trigonal SrSb2O6 (10-11) covered by cubic Mo (100)
functional: ML-r2SCAN+rVV10 with HSE06 band edges
remark: this method failed a lab check
n-SBH: 0.37 eV

tetragonal Zr3GeO8 (001) covered by cubic Nb3Al2C (100)
functional: ML-r2SCAN+rVV10 with HSE06 band edges
remark: this method failed a lab check
n-SBH: 1.33 eV

orthorhombic Si2N2O (010) covered by tetragonal MnGa (001)
functional: ML-r2SCAN+rVV10 with HSE06 band edges
remark: this method failed a lab check
n-SBH: 3.87 eV

tetragonal TeO2 (110) covered by hexagonal TaSi2 (10-10)
functional: ML-r2SCAN+rVV10 with HSE06 band edges
remark: this method failed a lab check
n-SBH: 1.77 eV

tetragonal ZrO2 (001) covered by cubic TiN (100)
functional: ML-r2SCAN+rVV10 with HSE06 band edges
remark: this method failed a lab check
n-SBH: 0.86 eV

cubic KI (100) covered by cubic NdSb (100)
functional: ML-r2SCAN+rVV10 with HSE06 band edges
remark: this method failed a lab check; 4f levels left out
n-SBH: 1.86 eV

Pm-3m LaPb3(110) on R3c BiAlO3(11-20)
functional: ML-r2SCAN+rVV10 with HSE06 band edges
remark: this method failed a lab check
n-SBH: 0.63 eV

tetragonal TeO2 (100) covered by cubic Au (111)
functional: ML-r2SCAN+rVV10 with HSE06 band edges
remark: this method failed a lab check
n-SBH: 2.08 eV

Pnma IrSi(010) on I-42d MgGeAs2(101)
functional: ML-r2SCAN+rVV10 with HSE06 band edges
remark: this method failed a lab check
n-SBH: 0.87 eV

orthorhombic Sr3Sn2O7 (100) covered by cubic Ir (110)
functional: ML-r2SCAN+rVV10 with HSE06 band edges
remark: this method failed a lab check
n-SBH: 0.61 eV

trigonal Si3N4 (10-10) covered by hexagonal AuSn (10-11)
functional: ML-r2SCAN+rVV10 with HSE06 band edges
remark: this method failed a lab check
n-SBH: 4.35 eV

P-3m1 Sb2Te(0001) on P4/nmm PrOI(001)
functional: ML-r2SCAN+rVV10 with HSE06 band edges
remark: this method failed a lab check; 4f levels left out
n-SBH: 1.80 eV

trigonal AlPO4 (0001) covered by cubic Pt (100)
functional: ML-r2SCAN+rVV10 with HSE06 band edges
remark: this method failed a lab check
n-SBH: 3.92 eV

tetragonal ZrO2 (001) covered by cubic HfN (100), coincidence cell 2
functional: ML-r2SCAN+rVV10 with HSE06 band edges
remark: this method failed a lab check
n-SBH: 0.78 eV

tetragonal InGaSb2 (001) [zincblende (100)] covered by cubic Nb3Au (110)
functional: ML-r2SCAN+rVV10 with HSE06 band edges
remark: this method failed a lab check
n-SBH: 0.13 eV

orthorhombic ZrO2 (100) covered by hexagonal YCu5 (0001)
functional: ML-r2SCAN+rVV10 with HSE06 band edges
remark: this method failed a lab check
n-SBH: 0.98 eV

orthorhombic CaTiO3 (100) covered by monoclinic Ni3Sn4 (100), coincidence cell 2
functional: ML-r2SCAN+rVV10 with HSE06 band edges
remark: this method failed a lab check
n-SBH: 0.28 eV

R3m NiS(10-11) on P3221 SiO2(10-10)
functional: ML-r2SCAN+rVV10 with HSE06 band edges
remark: this method failed a lab check
n-SBH: 4.14 eV

R-3m PdCoO2(01-12) on Amm2 BaTiO3(010)
functional: ML-r2SCAN+rVV10 with HSE06 band edges
remark: this method failed a lab check
n-SBH: 0.41 eV

Sr3CaNb2O9 (01-11) [P-3m1] covered by cubic MgAu (110)
functional: ML-r2SCAN+rVV10 with HSE06 band edges
remark: this method failed a lab check
n-SBH: 0.48 eV

cubic BaSnO3 (100) covered by hexagonal Co (0001)
functional: ML-r2SCAN+rVV10 with HSE06 band edges
remark: this method failed a lab check
n-SBH: -0.24 eV

cubic SrTiO3 (110) covered by tetragonal Mo3B2 (110)
functional: ML-r2SCAN+rVV10 with HSE06 band edges
remark: this method failed a lab check
n-SBH: 0.14 eV

orthorhombic CaSnO3 (010) covered by cubic SrTl (110)
functional: ML-r2SCAN+rVV10 with HSE06 band edges
remark: this method failed a lab check
n-SBH: 0.39 eV

SiO2 (001) [P41212] covered by cubic Cu3Au (100)
functional: ML-r2SCAN+rVV10 with HSE06 band edges
remark: this method failed a lab check
n-SBH: 3.49 eV

P4/nmm ZrSiS(001) on Pm-3m Ca3PN(100)
functional: ML-r2SCAN+rVV10 with HSE06 band edges
remark: this method failed a lab check
n-SBH: 1.41 eV

trigonal BaSb2O6 (10-11) covered by tetragonal TaNi2 (001)
functional: ML-r2SCAN+rVV10 with HSE06 band edges
remark: this method failed a lab check
n-SBH: 0.72 eV

tetragonal Cu2WS4 (001) covered by orthorhombic Ni2Si (101)
functional: ML-r2SCAN+rVV10 with HSE06 band edges
remark: this method failed a lab check
n-SBH: 0.72 eV

orthorhombic TlI (001) covered by cubic V (110)
functional: ML-r2SCAN+rVV10 with HSE06 band edges
remark: this method failed a lab check
n-SBH: 0.47 eV

tetragonal Ba3In2O6 (001) covered by hexagonal SrAg5 (10-10)
functional: ML-r2SCAN+rVV10 with HSE06 band edges
remark: this method failed a lab check
n-SBH: -0.26 eV

cubic C (110) covered by cubic Na (110), coincidence cell 3
functional: ML-r2SCAN+rVV10 with HSE06 band edges
remark: this method failed a lab check
n-SBH: 3.95 eV

Fm-3m Al(111) on Fd-3m ZnGa2O4(100)
functional: ML-r2SCAN+rVV10 with HSE06 band edges
remark: this method failed a lab check
n-SBH: 0.38 eV

trigonal CaMg2Sb2 (0001) covered by tetragonal WSi2 (001), coincidence cell 2
functional: ML-r2SCAN+rVV10 with HSE06 band edges
remark: this method failed a lab check
n-SBH: 0.64 eV